Estimated by a model fitted to DFT

Formula  Method  Remark  W_sep [J/m²]
ScGe (010) with a LaZn5 (0001) overlayer  ML-r2SCAN+rVV10  -  2
Fm-3m Tl2PtCl6(110) on Fm-3m CaF2(110)  ML-r2SCAN+rVV10  -  0.2
F-43m AlAs(110) on Fm-3m Rb2SnCl6(110)  ML-r2SCAN+rVV10  -  0.3
Rb2Se3 (110) with a CoPt (001) overlayer  ML-r2SCAN+rVV10  this method failed a lab check: work of separation  1.7
MgTa2O6 (101) with a Mo5Ge3 (100) overlayer  ML-r2SCAN+rVV10  this method failed a lab check: work of separation  1.9
Ta6S (10-1) with a NiSb (10-10) overlayer  ML-r2SCAN+rVV10  -  2.5
I-42d MgGeP2(101) on I4/mcm TlInSe2(211)  ML-r2SCAN+rVV10  -  0.7
InBr (010) with an IrGe (001) overlayer  ML-r2SCAN+rVV10  this method failed a lab check: work of separation  1
Pd(111) on Ca-ended CaZrO3(010) (orthorhombic perovskite structure)  ML-r2SCAN+rVV10  this method failed a lab check: a work of adhesion's change between two substrates  1.2
Ba(110) on Nb2O5(110) (B-type pentoxide structure)  ML-r2SCAN+rVV10  this method failed a lab check: a work of adhesion's change between two substrates  2.2
Pb (111) with a NbSe2 (0001) overlayer  ML-r2SCAN+rVV10  -  0.9
P63/mmc Os(10-10) on Pnma Ca2Si(001)  ML-r2SCAN+rVV10  this method failed a lab check: work of separation  3
Al (111) with a TmAu (111) overlayer  ML-r2SCAN+rVV10  -  2.4
SrCO3 (001) with a Ta2Si (211) overlayer  ML-r2SCAN+rVV10  this method failed a lab check: work of separation  0.7
Fd-3m Si(110) on P-43m Cu3NbSe4(110)  ML-r2SCAN+rVV10  -  1.1
PtCoO2 (0001) with a NiSb2 (010) overlayer  ML-r2SCAN+rVV10  -  3.5
Cu2SiS3 (010) with an Al (111) overlayer  ML-r2SCAN+rVV10  this method failed a lab check: work of separation  0.9
CoSn (10-10) with a Hf (10-11) overlayer  ML-r2SCAN+rVV10  -  3.6
V (110) with a NbRu (110) overlayer  ML-r2SCAN+rVV10  -  5.5
Fm-3m Au(111) on P63/mmc Pt2B(10-10)  ML-r2SCAN+rVV10  -  2.5
Li(110) on TaN(001) (rock salt structure)  ML-r2SCAN+rVV10  this method has passed no lab check, and failed one on pairs that react  1.7
β-W (110) with a Ta2Te3 (20-1) overlayer  ML-r2SCAN+rVV10  -  1.6
P213 PdGa(100) on Fd-3m Gd2Ti2O7(100)  ML-r2SCAN+rVV10  this method failed a lab check: work of separation  1
KYS2 (0001) with a Bi (0001) overlayer  ML-r2SCAN+rVV10  this method failed a lab check: work of separation  0.2